At the ML-HSE06 level, Ga₆Si₂H₉C₉N₇ (Pmn2₁) shows an estimated band gap of 3.43 eV.
At the ML-HSE06 level, Cs6Ti4Tl3Br9Cl12 (P-1) shows an estimated band gap of 2.10 eV.
According to ML-r2SCAN+rVV10, an InTlS₃(112̄0) slab (P6₁) has a surface energy of 0.42 J/m2.
According to ML-r2SCAN with HSE06 band edges, the ScZn/BeTe (001) interface (remark: this method failed a lab check) has an electron barrier of 1.35 eV.
According to ML-r2SCAN+rVV10, cubic ZrN (100) on cubic Cu₃TaS₄ (100) (remark: this method failed a lab check) has a work of separation of 1.25 J/m².
At the ML-r²SCAN level, CeZnBi (P6̄2m) shows a bulk modulus of 54 GPa.
According to ML-r2SCAN+rVV10 with HSE06 band edges, a hexagonal NbSe₂ (0001)/cubic Rb₂Te (111) Schottky contact (remark: this method failed a lab check) has an electron barrier of 2.23 eV.
According to ML-HSE06, BaSrIn₃IrO₃ (P4mm) has an estimated band gap of 0.00 eV.
According to ML-r²SCAN, PdSb₂O₆ (P3̄1m) has a shear modulus of 64 GPa.
According to ML-r2SCAN with hybrid band edges, a SrO₁.₂₉Sn₀.₁₄ gate dielectric on GaN (remark: a learned potential made the glass; this method failed a lab check) has an electron barrier of 0.78 eV.
According to ML-r²SCAN, Ba₂InCuN (P4/mmm) has a bulk modulus of 45.4 GPa.
According to ML-r2SCAN+rVV10, a CsGdS₂(0001) slab (P6₃/mmc) has a surface energy of 0.54 J/m2.